A fitted model's guesses for materials that may not exist (not first-principles results):

We ran ML-HSE06 on ZnAl<sub>2</sub>P<sub>2</sub>S in #5 and found that its estimated band gap is 2.63 eV.

We ran ML-evGW0 on HgBe<sub>4</sub>Te<sub>5</sub> in #14 and found that its estimated band gap is 2.59 eV.

When LiSr<sub>2</sub>Mn<sub>2</sub>N<sub>3</sub> in #15 is calculated with ML-HSE06, the estimated band gap is 1.31 eV.

We ran ML-HSE06 on Y<sub>3</sub>S<sub>4</sub>Br in #13 and found that its estimated band gap is 3.00 eV.